# Surrogate-model predictions for known or invented materials (not simulated directly)

crystal  symmetry  theory  remark  result
Ca0.5Pb0.5TiO3/Ca0.5Pb0.5SnO3 on PbZr0.5Hf0.5O3(001)  -  an ML model of a dielectric-dependent hybrid+SOC  this method failed a lab check  valence-band edge of Ca₀.₅Pb₀.₅TiO₃ above that of Ca₀.₅Pb₀.₅SnO₃ 0.58 eV
Rb6PmP12N23  P4bm  ML-r²SCAN+rVV10  -  effective hole mass 1.88 m_e